Estimated by a model fitted to DFT

According to surrogate r²SCAN+rVV10, a film of ScAl3(111) [Pm-3m] on Pt(110) [Fm-3m] has a work per unit area to separate the interface into two free surfaces of 4.81 J m-2.
At the surrogate r²SCAN+rVV10 level, a film of SrMg(111) [Pm-3m] on SrGeTeO6(0001) [P312] (remark: this method failed a lab check: work of separation) shows a work per unit area to separate the interface into two free surfaces of 1.52 J m-2.